These calculated values have been blurred a little, so none is exact

{"compound": "zincblende SiGe", "system": "defect pair of a substitutional B impurity at the Ge site and a substitutional P impurity at the Si site, an ordered alloy", "method": "approximate HSE06", "remark": "P_Si(+1) can rearrange into a lower defect", "E_bind (positive = bound) for (B_Ge–P_Si)× from B_Ge′ + P_Si• [eV]": 0.02}
{"compound": "GaN", "system": "defect pair of a substitutional P impurity at the N site and the N self-interstitial", "method": "approximate HSE06", "E_bind (positive = bound) for neutral defects [eV]": 0.3}
{"compound": "monoclinic HfO2", "space_group": "P2_1/c", "system": "defect pair of a substitutional Mg impurity at the Hf site and the Cu interstitial", "method": "approximate HSE06", "E_bind (positive = bound) for (Mg_Hf–Cu_i)′′′ from Mg_Hf′′ + Cu_i′ [eV]": 0.21}
{"compound": "zinc-blende GaAs", "space_group": "F-43m", "system": "Ga on As's site next to Ga on As's site", "method": "approximate HSE06", "E_bind (positive = bound) for (Ga_As–Ga_As)× from Ga_As× + Ga_As× [eV]": 0.61}